Compound & Symmetry & Theory & Elastic modulus c44 [GPa] \\
\hline
tetragonal Mn₂Fe₆Cu₄GeBi₃N₂ & P4/mmm & ML-r2SCAN & 38.6 \\